Rough figures, taken from calculations and perturbed at random

According to approximate HSE06, a B_Si substitution next to a C_i interstitial in 4H-SiC [P63mc] has a complex binding energy for total charge +1 of 3.73 eV.